Estimated by a model fitted to DFT

formula, functional, remark, ideal work of separation [J/m^2]
Ce(001) on Mo-ended MoB2(0001) (rhombohedral MoB2 structure), estimated r2SCAN+rVV10, "this method has passed no lab check, and failed one on pairs that react", 3.2
CuAu3(100) [Pm-3m] on HfRu(100) [Pm-3m], estimated r2SCAN+rVV10, -, 4.1
Mg(0001) bonded to SrO-ended SrTiO3(001), estimated r2SCAN+rVV10, this method failed a lab check: a work of adhesion's change between two substrates, 0.7
P63/mmc TiSe(10-10) on C2/c BiO2(11-1), estimated r2SCAN+rVV10, this method failed a lab check: work of separation, 4.2
GaN(11-20) [P63mc] on CsAgO(110) [I4/m], estimated r2SCAN+rVV10, -, 0.5
Zn(0001) on LaPO4(010) (monazite structure), estimated r2SCAN+rVV10, this method failed a lab check: a work of adhesion's change between two substrates, 0.4
NdSe(100) [Fm-3m] on LiCl(100) [Fm-3m], estimated r2SCAN+rVV10, this method failed a lab check: work of separation, 0.4
V8N(110) [P42/mnm] on CdZnTe2(112) [P-4m2] [zincblende (110)], estimated r2SCAN+rVV10, this method failed a lab check: work of separation, 2.3
AuSn4(110) [Ccce] on Ni3Se2(10-11) [R32], estimated r2SCAN+rVV10, -, 0.9
Ca(111) [Fm-3m] on La2O3(0001) [P-3m1], estimated r2SCAN+rVV10, this method failed a lab check: work of separation, 1.4
Co(111) [Fm-3m] on MgI2(01-11) [P-3m1], estimated r2SCAN+rVV10, this method failed a lab check: work of separation, 0.9
Cmcm ZrSi2(021) on P4/mbm V3B2(100), estimated r2SCAN+rVV10, -, 4.1
As(0001) [R-3m] on Hf2Te(001) [C2/m], estimated r2SCAN+rVV10, -, 0.7
Cu3Au(110) [Pm-3m] on CuS(0001) [P63/mmc], estimated r2SCAN+rVV10, -, 1.9
P6/mmm ZrB2(10-11) on Pm-3n V3Si(100), estimated r2SCAN+rVV10, -, 4
PdCoO2(01-12) [R-3m] on LaZn5(0001) [P6/mmm], estimated r2SCAN+rVV10, -, 2.5
CoAl(110) bonded to Cu2O(111), estimated r2SCAN+rVV10, this method failed a lab check: a work of adhesion's change between two substrates, 2.4
Cr3C2(001) [Pnma] on TiSi2(001) [Cmcm], estimated r2SCAN+rVV10, -, 4
Rh(111) bonded to C49-type TiSi2(010), estimated r2SCAN+rVV10, "this method has passed no lab check, and failed one on pairs that react", 4.9
DyCl3(021) [Cmcm] on ScVO4(110) [I41/amd], estimated r2SCAN+rVV10, -, 0.4
R-3c LaCuO3(11-20) on Pcca BiGaO3(001), estimated r2SCAN+rVV10, this method failed a lab check: work of separation, 1.4
CuS2(110) [Pa-3] on InGaO3(0001) [P63/mmc], estimated r2SCAN+rVV10, this method failed a lab check: work of separation, 0.8
F-43m CuI(110) on C2/m Ga2O3(100), estimated r2SCAN+rVV10, -, 0.2
SnO2(100) [P42/mnm] on KBr(100) [Fm-3m], estimated r2SCAN+rVV10, -, 0.4